Surrogate-model predictions

At the ML-r²SCAN+rVV10 level, lorándite TlAsS2 (001)/trigonal MgBe2N2 (10-11) shows an interfacial work of separation of 0.49 J m-2.
According to ML-r²SCAN+rVV10, D03-ordered triiron aluminide (110)/Pu2C3-type yttrium sesquicarbide (110) has an interfacial work of separation of 2.39 J m-2.
At the ML-r²SCAN+rVV10 level, CuAu (101) in contact with rock salt-structured zirconium nitride (001) (remark: this method has passed no lab check, and failed one on pairs that react) shows an interfacial work of separation of 2.34 J m-2.
According to ML-r²SCAN+rVV10, full-Heusler Co2FeAl (100)/tetragonal molybdenum monoboride (001) has an interfacial work of separation of 4.88 J m-2.
According to ML-r²SCAN+rVV10, orthorhombic ScAlN2 (010) [wurtzite (10-10)]/C54 RuAl2 (001) has an interfacial work of separation of 2.23 J m-2.
According to ML-r²SCAN+rVV10, trigonal lanthanum oxyselenide (01-11)/cubic strontium zirconate (100) has an interfacial work of separation of 1.49 J m-2.
At the ML-r²SCAN+rVV10 level, orthorhombic barium zinc oxysulfide (011)/tetragonal terbium oxytelluride (102) shows an interfacial work of separation of 1.2 J m-2.
According to ML-r²SCAN+rVV10, I-4 Zr3Te(110) on Pnma LaScO3(001) (remark: this method failed a lab check: work of separation) has an interfacial work of separation of 2.06 J m-2.
According to ML-r²SCAN+rVV10, cubic LaPb3 (100)/rhombohedral manganese titanate (10-14) (remark: this method failed a lab check: work of separation) has an interfacial work of separation of 1.41 J m-2.
At the ML-r²SCAN+rVV10 level, Fd-3m LiZn(111) on I4/mmm Dy2O2Te(101) (remark: this method failed a lab check: work of separation) shows an interfacial work of separation of 1.06 J m-2.
According to ML-r²SCAN+rVV10, orthorhombic scandium digermanide (010)/hexagonal SrPd5 (10-10) has an interfacial work of separation of 3.54 J m-2.
At the ML-r²SCAN+rVV10 level, indium (101) in contact with calcium hexaboride-structured lanthanum hexaboride (111) (remark: this method has passed no lab check, and failed one on pairs that react) shows an interfacial work of separation of 0.92 J m-2.
At the ML-r²SCAN+rVV10 level, body-centered cubic sodium (110)/cubic trimolybdenum silicide (110) shows an interfacial work of separation of 1.51 J m-2.
At the ML-r²SCAN+rVV10 level, I41/amd Sn(110) on P21/c Ag2SiS3(10-1) (remark: this method failed a lab check: work of separation) shows an interfacial work of separation of 0.54 J m-2.
At the ML-r²SCAN+rVV10 level, orthorhombic cobalt digermanide (111)/tetragonal diplatinum silicide (100) shows an interfacial work of separation of 2.38 J m-2.
At the ML-r²SCAN+rVV10 level, rhombohedral Ti5Al2C3 (0001)/indium monoselenide (0001) (P6_3/mmc) (remark: this method failed a lab check: work of separation) shows an interfacial work of separation of 2.37 J m-2.
At the ML-r²SCAN+rVV10 level, cubic silver bromide (100)/tetragonal PZT 50/50 (110) [perovskite (100)] shows an interfacial work of separation of 0.92 J m-2.
At the ML-r²SCAN+rVV10 level, rhombohedral thallium bismuth sulfide (01-12)/rhombohedral boron (10-11) shows an interfacial work of separation of 2.12 J m-2.
At the ML-r²SCAN+rVV10 level, C11b TaNi2 (112)/NaCl-type indium monotelluride (110) shows an interfacial work of separation of 2.39 J m-2.
According to ML-r²SCAN+rVV10, P63/mmc La(0001) on I-42d CuInS2(101) (remark: this method failed a lab check: work of separation) has an interfacial work of separation of 2.31 J m-2.
At the ML-r²SCAN+rVV10 level, Im-3m Fe(111) on Pm-3n Nb3Ge(111) shows an interfacial work of separation of 4.96 J m-2.
At the ML-r²SCAN+rVV10 level, β-Co (100)/hexagonal yttrium diboride (10-11) shows an interfacial work of separation of 3.58 J m-2.
At the ML-r²SCAN+rVV10 level, rhombohedral nickel subsulfide (01-12)/cubic strontium titanate (100) (remark: this method failed a lab check: work of separation) shows an interfacial work of separation of 1.43 J m-2.
At the ML-r²SCAN+rVV10 level, Fm-3m Au(110) on P6/mmm HfB2(11-20) shows an interfacial work of separation of 3.11 J m-2.